Machine-learning estimates, not calculations

- 4H-SiC in P6₃mc, Mg–Lu defect pair (Mg_Si–Lu_C): surrogate DFT-HSE06 (remark: shallow levels aren't counted) (+/2+) level relative to the valence band maximum 0.7 eV
- hafnon (HfSiO₄), Se–F defect pair (Se_O–F_O): ML-predicted DFT-HSE06 (remark: shallow levels aren't counted) (3−/−) level relative to the valence band maximum 7.13 eV
- 2H-AlN, N–C defect pair (Nᵢ–C_N): surrogate DFT-HSE06 (remark: shallow levels aren't counted) (0/+) level relative to the valence band maximum 1.75 eV
- ferroelectric orthorhombic HfO₂, complex formed by vanadium at an interstitial site and Hf-site W: ML-estimated DFT-HSE06 (remark: shallow levels aren't counted) (5−/4−) level relative to the valence band maximum 5.62 eV
- molybdenite (MoS₂) in P6₃/mmc, Mg–Ag defect pair (Mg_Mo–Ag_Mo): ML-predicted DFT-HSE06 (remark: shallow levels aren't counted) (2−/−) level relative to the valence band maximum 0.8 eV
- beta-Ga2O3 in C2/m, As on Ga's site next to Ca on Ga's site: ML-predicted DFT-HSE06 (remark: shallow levels aren't counted) (+/2+) level relative to the valence band maximum 0.24 eV
- zinc-blende ZnS in F-43m, Si on Zn's site next to Sr on Zn's site: ML-estimated DFT-HSE06 (remark: shallow levels aren't counted) (0/2+) level relative to the valence band maximum 2.41 eV
- wurtzite GaN in P63mc, Li on Ga's site next to a vacancy of Ga: ML-DFT-HSE06 (remark: shallow levels aren't counted) (3−/2−) level relative to the valence band maximum 2.37 eV